Estimated by a model fitted to DFT

trigonal Cs<sub>2</sub>PtC<sub>2</sub>(10-10) on a trigonal Sm<sub>2</sub>O<sub>2</sub>S(01-11) substrate by surrogate r2SCAN+rVV10 -> interfacial work of separation 0.22 J m-2
hexagonal Nb<sub>2</sub>AlC(0001) on an orthorhombic Ag<sub>2</sub>BaSnS<sub>4</sub>(100) substrate by surrogate r2SCAN+rVV10 (remark: this method failed a lab check: work of separation) -> interfacial work of separation 2.81 J m-2
hexagonal TiB<sub>2</sub>(10-11) on a B1 MgO(100) substrate by surrogate r2SCAN+rVV10 (remark: this method failed a lab check: work of separation) -> interfacial work of separation 0.84 J m-2
tetragonal Pd<sub>4</sub>S(100) on an orthorhombic MgGeN<sub>2</sub>(010) substrate by surrogate r2SCAN+rVV10 (remark: this method failed a lab check: work of separation) -> interfacial work of separation 2.43 J m-2